Surrogate-model predictions for materials that may not exist:

ML-r2SCAN meta-GGA run on MnNb3Mo3C3 (space group Pmm2) finished: bulk modulus B_0 = 238 GPa